Surrogate-model predictions

## fcc Pd(110) with a rock-salt GdSb(100) overlayer
ML-r²SCAN+rVV10 results
work of separation: 3.11 J/m²

## cubic BaO(100) with a cubic Ag2O(110) overlayer
ML-r²SCAN+rVV10 results
work of separation: 1.26 J/m²

## C40 TaGe2(0001) with a tetragonal CuAl2(110) overlayer
ML-r²SCAN+rVV10 results
work of separation: 2.85 J/m²

## monoclinic Te2O5(001) with an orthorhombic Ag2GeO3(010) overlayer
ML-r²SCAN+rVV10 results
work of separation: 1.11 J/m²

## K(110)/WC-terminated ζ-Fe2N-structured W2C(110) interface
ML-r²SCAN+rVV10 results
remark: this method has passed no lab check, and failed one on pairs that react
work of separation: 1.28 J/m²

## monoclinic Al2O3(100) with a hexagonal MoSe2(0001) overlayer
ML-r²SCAN+rVV10 results
work of separation: 0.39 J/m²

## orthorhombic Ca2Si(011) with a bcc Li(110) overlayer
ML-r²SCAN+rVV10 results
remark: this method failed a lab check: work of separation
work of separation: 1.03 J/m²

## P63/mmc V2AlC(10-10) on I-42m Cu2ZnGeSe4(101)
ML-r²SCAN+rVV10 results
remark: this method failed a lab check: work of separation
work of separation: 1.58 J/m²